Machine-learning estimates, not calculations

Calculations on $\mathrm{V_{S}}$-mediated $\mathrm{F_{S}}$ diffusion in ZnS (space group F$\bar{4}$3m) (zinc-blende, q = +1) with ML-predicted r2SCAN meta-GGA yield a migration barrier of 2.48 eV. Calculations on Ta migration by the vacancy mechanism in Si (space group Fd-3m) (diamond-cubic, on Si's site, paired with a vacancy of Si, charge -2) with estimated HSE06 hybrid DFT yield a migration barrier of 2.04 eV. With ML-estimated r2SCAN meta-GGA, we obtain for $\mathrm{W_{i}}$ diffusion in GeO$_{2}$ (space group P3$_{1}$21) (α-quartz, q = +1) a migration barrier of 1.2 eV. With ML-r2SCAN meta-GGA, we obtain for $\mathrm{Ni_{i}}$ diffusion in AlLaO$_{3}$ (space group R$\bar{3}$c) (rhombohedral, q = 0) a migration barrier of 1.23 eV. With estimated r2SCAN meta-GGA, we obtain for Ti migration by the interstitial mechanism in HfSiO4 (space group I41/amd) (zircon-type, charge 0) a migration barrier of 0.69 eV. Calculations on Ga migration by the interstitial mechanism in Al2O3 (space group R-3c) (corundum, charge -1) with ML-estimated HSE06 hybrid DFT yield a migration barrier of 1.55 eV. Calculations on $\mathrm{V_{Al}}$-mediated $\mathrm{Zr_{Al}}$ diffusion in AlAs (space group F$\bar{4}$3m) (zinc-blende, q = -2) with surrogate r2SCAN meta-GGA yield a migration barrier of 1.97 eV. With ML-estimated HSE06 hybrid DFT, we obtain for Ca migration by the interstitial mechanism in YF3 (space group Pnma) (orthorhombic, charge +2) a migration barrier of 1.53 eV. Calculations on $\mathrm{Ru_{i}}$ diffusion in ZnTe (space group F$\bar{4}$3m) (zinc-blende, q = 0) with ML-estimated HSE06 hybrid DFT yield a migration barrier of 0.85 eV. With surrogate r2SCAN meta-GGA, we obtain for $\mathrm{V_{C}}$-mediated $\mathrm{Si_{C}}$ diffusion in C (space group Fd$\bar{3}$m) (diamond-cubic, q = -1) a migration barrier of 6.99 eV. With ML-r2SCAN meta-GGA, we obtain for $\mathrm{Zr_{i}}$ diffusion in InP (space group F$\bar{4}$3m) (zinc-blende, q = 0) a migration barrier of 1.35 eV. With ML-estimated r2SCAN meta-GGA, we obtain for $\mathrm{Bi_{i}}$ diffusion in GaN (space group P6$_{3}$mc) (wurtzite, q = +3) a migration barrier of 1.6 eV. With surrogate r2SCAN meta-GGA, we obtain for $\mathrm{He_{i}}$ diffusion in CdTe (space group F$\bar{4}$3m) (zinc-blende, q = 0) a migration barrier of 0.57 eV. Calculations on $\mathrm{Pt_{i}}$ diffusion in BN (space group P6$_{3}$/mmc) (hexagonal, q = +2) with surrogate r2SCAN meta-GGA yield a migration barrier of 0.61 eV. Calculations on $\mathrm{V_{O}}$-mediated $\mathrm{I_{O}}$ diffusion in In$_{2}$O$_{3}$ (space group Ia$\bar{3}$) (bixbyite, q = +1) with ML-predicted HSE06 hybrid DFT yield a migration barrier of 3.22 eV. With ML-estimated r2SCAN meta-GGA, we obtain for $\mathrm{Ta_{i}}$ diffusion in ZnSe (space group F$\bar{4}$3m) (zinc-blende, q = +3) a migration barrier of 1.24 eV.